Estimated by a model fitted to DFT

Task: estimate the estimated HSE06 result for the first-neighbour pair formed by interstitial F and a single Fe atom replacing Hf in monoclinic HfO2 (P21/c) (remark: shallow levels aren't counted).
Answer: location of ε(0/-1) above the valence band edge 1.14 eV

Q: What does ML-predicted HSE06 give for one Mg atom in place of a host Si atom immediately neighbouring the Bi_C substitutional defect in 4H-SiC (remark: shallow levels aren't counted)?
A: The ε(0/-1) − E_V is 1.57 eV.

Q: What does ML-predicted HSE06 give for the N_O-P_Zr pair in monoclinic ZrO2 (P21/c) (remark: shallow levels aren't counted)?
A: The +5/+4 level, VBM-referenced is 1.04 eV.

Q: What does ML-estimated HSE06 give for Ge on Ga's site next to Mo on Ga's site in alpha-GaN (remark: shallow levels aren't counted)?
A: The transition level above valence band (+2/+1) is 2.06 eV.

Q: What does surrogate HSE06 give for As on N's site next to interstitial H in cubic BN (remark: shallow levels aren't counted)?
A: The transition level for +1/-1 relative to the VBM is 4.03 eV.

Task: estimate the estimated HSE06 result for substitutional Fe on the C site paired with a single Fe atom replacing C at nearest-neighbour distance in diamond (remark: shallow levels aren't counted).
Answer: transition level above valence band (-1/-2) 4.75 eV

Q: What does ML-HSE06 give for a single Ni interstitial with the Zr-on-Al substitution as its nearest neighbour in alpha-Al2O3 (remark: shallow levels aren't counted)?
A: The ε(+2/+1) referenced to the valence band edge is 3.53 eV.

Q: What does ML-HSE06 give for a nearest-neighbor pair of a Li_i interstitial and lanthanum at a hafnium site in Hf0.5Zr0.5O2 in hafnia's polar orthorhombic form, with Hf and Zr in alternate (001) planes (remark: shallow levels aren't counted)?
A: The ε(+1/0) referenced to the valence band edge is 0.62 eV.

Task: estimate the ML-estimated HSE06 result for the nearest-neighbour configuration of Sr occupying one Si site and one Sc atom in place of a host Si atom in β-Si3N4 (remark: shallow levels aren't counted).
Answer: location of ε(+1/0) above the valence band edge 0.61 eV

Q: What does estimated HSE06 give for a nearest-neighbor pair of a Li atom at an interstitial site and As replacing a Ga atom in zinc-blende GaAs (remark: shallow levels aren't counted)?
A: The thermodynamic charge transition level (+3/+2) from the valence band is 0.08 eV.